# Surrogate-model predictions for materials that may not exist (not calculations)

With ML-DFT-HSE06, we obtain for Sc incorporated on the Na sublattice in KNaTe in Pnma, #62 (remark: further charges may be stable) a donor level (1+/0) above E$_v$ of 2.79 eV. With ML-r2SCAN with HSE06 band edges, we obtain for a substitutional N impurity at the O site (N$_{\mathrm{O}}$) in Ca$_{14}$InGe$_7$PO$_{32}$ in P-1, no. 2 (remark: further charges may be stable) a donor level (1+/0) above E$_v$ of 0.73 eV. Calculations on C on N's site in Zn3WN4 in Pmn21 with ML-r2SCAN with HSE06 band edges (remark: further charges may be stable) yield a donor level (1+/0) above E$_v$ of 0.55 eV. Calculations on a substitutional P impurity (P$_{\mathrm{Si}}$) in Si in Cmcm, no. 63 with ML-r2SCAN with HSE06 band edges (remark: further charges may be stable) yield a donor level (1+/0) above E$_v$ of 0.99 eV. Calculations on Ta on Hf's site in Hf3TiO8 in I-42m with ML-DD-RSH-CAM (remark: further charges may be stable) yield a donor level (1+/0) above E$_v$ of 4.62 eV. With ML-DD-RSH-CAM, we obtain for the Zr self-interstitial (Zr$_{\mathrm{i}}$) in SrZr$_4$(AsO$_4$)$_6$ in R-3, no. 148 (remark: further charges may be stable) a donor level (1+/0) above E$_v$ of 6.19 eV. With ML-DFT-HSE06, we obtain for Be on Y's site in Mg3(YO3)2 in Pnnm (remark: further charges may be stable) a donor level (1+/0) above E$_v$ of 0.69 eV. Calculations on a substitutional S impurity at the O site (S$_{\mathrm{O}}$) in ZrSiO$_4$ in I4$_1$/amd, no. 141 with ML-DFT-r2SCAN (remark: further charges may be stable) yield a donor level (1+/0) above E$_v$ of 1.49 eV. With ML-r2SCAN with HSE06 band edges, we obtain for As on Sn's site in In2SnO5 in Cmcm (remark: further charges may be stable) a donor level (1+/0) above E$_v$ of 2.90 eV. With ML-DFT-HSE06, we obtain for the Br vacancy (V$_{\mathrm{Br}}$) in K$_3$NaLiGeBr$_7$ in Cmc2$_1$, no. 36 (remark: further charges may be stable) a donor level (1+/0) above E$_v$ of 2.68 eV. With ML-r2SCAN with HSE06 band edges, we obtain for a substitutional Sr impurity at the Ag site (Sr$_{\mathrm{Ag}}$) in maricite-type AgMgVO$_4$ (remark: further charges may be stable) a donor level (1+/0) above E$_v$ of 2.84 eV. With ML-DD-RSH-CAM, we obtain for Te vacancy in Sr5SnTe6 in C2/m (remark: further charges may be stable) a donor level (1+/0) above E$_v$ of 1.84 eV. With ML-r2SCAN with HSE06 band edges, we obtain for a substitutional Sr impurity at the Cs site (Sr$_{\mathrm{Cs}}$) in Cs$_2$PbO$_3$ in Cmcm, no. 63 (remark: further charges may be stable) a donor level (1+/0) above E$_v$ of 2.76 eV. With ML-DFT-HSE06, we obtain for H in an interstitial position (H$_{\mathrm{i}}$) in MgSnN$_2$ in I-42d, no. 122 (remark: further charges may be stable) a donor level (1+/0) above E$_v$ of 2.16 eV. With ML-r2SCAN with HSE06 band edges, we obtain for a substitutional Nb impurity at the Ti site (Nb$_{\mathrm{Ti}}$) in PbTiO$_3$ in P4mm, no. 99 (remark: further charges may be stable) a donor level (1+/0) above E$_v$ of 2.63 eV. With ML-DD-RSH-CAM, we obtain for a substitutional As impurity at the Ge site (As$_{\mathrm{Ge}}$) in Ca$_2$Ge in Pnma, no. 62 (remark: further charges may be stable) a donor level (1+/0) above E$_v$ of 0.68 eV.